Ru6Cu10InZr6 [P21/m, #11] by ML-DFT-r2SCAN -> colour CIELAB (L*) 80
CuPd6Mg2B [C2/m, #12] by ML-DFT-r2SCAN -> colour CIELAB (L*) 82
Mn2Nd2BaSi2 [R-3m, #166] by ML-DFT-r2SCAN -> colour CIELAB (L*) 73
Sn3AgBa2 [P-3m1, #164] by ML-DFT-r2SCAN -> colour CIELAB (L*) 74
FePdMg2 [P4/mmm] by ML-DFT-r2SCAN -> colour CIELAB (L*) 82
Ba24Sr3LaAg6Pt5Au3 [Pm] by ML-DFT-r2SCAN -> colour CIELAB (L*) 78
ordered Hg0.2Zn0.8O [I4/m, #87] by ML-DFT-r2SCAN -> colour CIELAB (L*) 52
Zn7Al [P-6m2] by ML-DFT-r2SCAN -> colour CIELAB (L*) 92
GaIr6Ni [P4/mmm, #123] by ML-DFT-r2SCAN -> colour CIELAB (L*) 87
Al5Cu4Ca [Immm, #71] by ML-DFT-r2SCAN -> colour CIELAB (L*) 81
PdB [Fmmm, #69] by ML-DFT-r2SCAN -> colour CIELAB (L*) 74
Mg6GeBi2 [Immm, #71] by ML-r2SCAN+rVV10 -> colour CIELAB (L*) 72
InZnSr [P-3m1, #164] by ML-DFT-r2SCAN -> colour CIELAB (L*) 82
Zn3Ru4Hf [Pmmm, #47] by ML-DFT-r2SCAN -> colour CIELAB (L*) 74
Os12Tc8FeC3 [Pmm2, #25] by ML-DFT-r2SCAN -> colour CIELAB (L*) 82
SnAu2Th [Fm-3m, #225] by ML-DFT-r2SCAN -> colour CIELAB (L*) 82